Estimates, from a fitted model

Columns: ML-estimated volume per atom [Å³]; ML-estimated enthalpy of formation [eV/atom]
S0.2U0.8O2 is 15.2 -3.3
Rb0.9K0.1AmCO5 is 14.7 -2.4
Pu6RuSb2 [P-62m] is 26 -0.62
Rb5NpCNCl5 is 30 -1.7
Pu3Ge [Pm-3m] is 23 -0.56
ThF3S8 is 22 -1.2
LaMg2Po is 28 -0.73
Th4H5N3I2 is 18.0 -1.4